Estimated by a model fitted to DFT

When Ti at a site normally held by In immediately neighbouring substitutional Cd on the In site in bixbyite In2O3 in Ia-3 is calculated with ML-HSE06, the stabilization energy of the pair in Cd_In(+1) + Ti_In(+1) → Cd_In–Ti_In(+2) is -0.05 eV.
We ran ML-estimated HSE06 on a nearest-neighbor pair of Te on the N site and Sb in place of one Al atom in wurtzite AlN (remark: shallow levels aren't counted) and found that its thermodynamic +3/+1 level above the valence band is 2.76 eV.
We ran ML-HSE06 on nitrogen at an oxygen site beside nitrogen at an oxygen site in monoclinic HfO2 and found that its binding energy for N_O(-1) + N_O(-1) → N_O–N_O(-2) is -0.29 eV.
When the W-on-Ga substitution directly beside Ga at a site normally held by As in CuAu-I ordered InGaAs2 in P-4m2 (an ordered alloy) is calculated with estimated HSE06, the association energy for Ga_As(0) + W_Ga(+1) → Ga_As–W_Ga(+1) is 1.32 eV.
We ran surrogate HSE06 on the 1NN complex of an extra Na atom between lattice sites with Sb on the B sublattice in zinc-blende BAs and found that its binding energy for E_F pinned at the conduction band's bottom is 0.46 eV.
We ran surrogate HSE06 on a complex of the Si-on-Ga substitution and a single Na interstitial at nearest-neighbour separation in wurtzite GaN and found that its complex binding energy with E_F at mid-gap is -0.49 eV.
We ran ML-estimated HSE06 on a nearest-neighbor pair of a N_C substitution and Ga in place of one C atom in 3C-SiC in F-43m (remark: shallow levels aren't counted) and found that its ε(+2/+1) − E_V is 0.23 eV.
When the Sn-on-Ti substitution in the first coordination shell of C occupying one O site in anatase TiO2 is calculated with ML-HSE06, the binding energy (positive if they attract) (C_O(+4) + Sn_Ti(0) → C_O–Sn_Ti(+4)) is 0.26 eV.
When a nearest-neighbor pair of antimony substituting for zinc and lithium replacing a zinc atom in wurtzite ZnO is calculated with ML-predicted HSE06, the complex binding energy for total charge 0 is 0.63 eV.
We ran estimated HSE06 on interstitial Ni immediately neighbouring Li at an interstitial site in SiGe, ordered as zinc blende (the real alloy is random) and found that its neutral binding energy is 0.14 eV.
We ran ML-HSE06 on a nearest-neighbor pair of a Sc atom occupying a Mg site and C substituting for Mg in MgO in Fm-3m and found that its binding energy (attraction positive) for C_Mg(-2) + Sc_Mg(0) → C_Mg–Sc_Mg(-2) is 2.21 eV.
We ran ML-HSE06 on In occupying one W site paired with Cl substituting for S at nearest-neighbour distance in 2H-WS2 in P63/mmc and found that its complex binding energy with E_F at the conduction band's bottom is 1.06 eV.
We ran surrogate HSE06 on an extra, interstitial Cl atom beside a Li_Zn substitution in ZnTe in F-43m and found that its binding energy (positive if they attract) (Li_Zn(-1) + Cl_i(-1) → Li_Zn–Cl_i(-2)) is -0.1 eV.
When a complex of one F atom in an interstitial position and substitutional Sn on the Ge site at nearest-neighbour separation in diamond-cubic Ge in Fd-3m is calculated with estimated HSE06, the binding energy (positive if they attract) (Sn_Ge(0) + F_i(-1) → Sn_Ge–F_i(-1)) is -0.01 eV.
We ran ML-HSE06 on Sb on interstitial sites in the +1 charge state in ZnSe in F-43m (zinc-blende) and found that its long-range migration barrier is 0.63 eV.
We ran estimated HSE06 on S migration by the vacancy mechanism in CdTe in F-43m (zinc-blende, on Te's site, paired with a vacancy of Te, charge 0) and found that its migration energy is 1.65 eV.
When interstitially diffusing Bi carrying total charge +3 in Hf0.5Zr0.5O2 in hafnia's polar orthorhombic form, with Hf and Zr in alternate (001) planes is calculated with ML-estimated r2SCAN, the activation energy for migration is 1.91 eV.
We ran surrogate HSE06 on Mo at a site normally held by Zr with a single Fe interstitial as its nearest neighbour in monoclinic ZrO2 (remark: shallow levels aren't counted) and found that its E(+4/+3) − E_VBM is 1.99 eV.
When a vacancy on the O site beside Ag on the Sn site in litharge-type SnO is calculated with ML-predicted HSE06, the energy gain upon Ag_Sn(-1) + v_O(+2) → Ag_Sn–v_O(+1) is 0.77 eV.
We ran ML-estimated HSE06 on a Fe atom at an interstitial site beside Sn in place of one Si atom in Si-I (remark: shallow levels aren't counted) and found that its transition level above valence band (+1/0) is 0.79 eV.
We ran surrogate HSE06 on a nearest-neighbor pair of an extra, interstitial Cl atom and As on the Ga site in zinc-blende GaAs (remark: shallow levels aren't counted) and found that its transition level above valence band (0/-1) is 0.94 eV.
We ran estimated HSE06 on migration of interstitial Cd in Y2O3 in Ia-3 (bixbyite, charge 0) and found that its activation energy for migration is 0.62 eV.
We ran surrogate HSE06 on the nearest-neighbour pair of an extra Ni atom between lattice sites and Se occupying one O site in wurtzite BeO in P63mc and found that its stabilization energy of the pair in Se_O(+1) + Ni_i(+2) → Se_O–Ni_i(+3) is -1.01 eV.
When interstitial Mo diffusion in AlAs in F-43m (zinc-blende, charge +2) is calculated with ML-predicted r2SCAN, the migration barrier is 1.38 eV.